* Ti6NiBi2 [No. 189]: ML-r2SCAN meta-GGA longitudinal sound velocity 4.9 km s⁻¹
* Ag4MoPd3 [No. 123]: ML-r2SCAN meta-GGA longitudinal sound velocity 4.3 km s⁻¹
* La2Pd2Ga [No. 127]: ML-r2SCAN meta-GGA longitudinal sound velocity 3.7 km s⁻¹
* HfZr9Al2 [No. 123]: ML-r2SCAN meta-GGA longitudinal sound velocity 5.0 km s⁻¹
* NbFe2AgO6 [No. 161]: ML-r²SCAN+U longitudinal sound velocity 6.6 km s⁻¹
* Sc9Al10Ni6Rh20 [No. 164]: ML-r2SCAN meta-GGA longitudinal sound velocity 5.9 km s⁻¹
* Ba2SiS2Se2 [No. 143]: ML-r²SCAN+rVV10 longitudinal sound velocity 3.7 km s⁻¹
* Tb4Rh7Bi6 [Im-3m]: ML-r2SCAN meta-GGA longitudinal sound velocity 3.9 km s⁻¹
* Mg2Re2Al [No. 162]: ML-r2SCAN meta-GGA longitudinal sound velocity 4.8 km s⁻¹
* LaTiNi [No. 139]: ML-r2SCAN meta-GGA longitudinal sound velocity 4.0 km s⁻¹
* NiY2Cu3 [P4/mmm]: ML-r2SCAN meta-GGA longitudinal sound velocity 4.4 km s⁻¹
* PbSnTeSe [No. 160]: ML-r2SCAN meta-GGA longitudinal sound velocity 2.9 km s⁻¹
* La2Zr3Si4 [No. 14]: ML-r2SCAN meta-GGA longitudinal sound velocity 5.7 km s⁻¹
* MgRhCuSn [No. 216]: ML-r2SCAN meta-GGA longitudinal sound velocity 4.7 km s⁻¹
* PdCaNb2S4 [No. 107]: ML-r2SCAN meta-GGA longitudinal sound velocity 5.4 km s⁻¹
* HgBr2 [No. 176]: ML-r²SCAN+rVV10 longitudinal sound velocity 2.1 km s⁻¹